Surrogate-model predictions for real and hypothetical materials.

Crystal; Space group; Method; C33 [GPa]
Hf3ZrScP5; P1; ML-DFT (r2SCAN); 231
Cu8Pt2Bi; C2/m; ML-DFT (r2SCAN); 200
Pt2AuGe4; C2/m, No. 12; ML-DFT (r2SCAN); 195
La6PdSb2; P-62m, No. 189; ML-r²SCAN+rVV10; 75
Ge5C2F2; P-1, No. 2; ML-r²SCAN+rVV10; 82
Ca2Mg3In2; C2/m, No. 12; ML-DFT (r2SCAN); 65
Zr4Se; I4/m, No. 87; ML-DFT (r2SCAN); 148
Y3Al5S12; P21/m, No. 11; ML-DFT (r2SCAN); 116